RbVP2S7 in C2 | ML-r2SCAN+rVV10 and HSE06 | static dielectric constant κ: 10.1
amorphous Si45Zn35Fe20 oxynitride with 9% N | ML-r2SCAN+rVV10 (remark: a learned potential made the glass) | modulus of elasticity: 85 GPa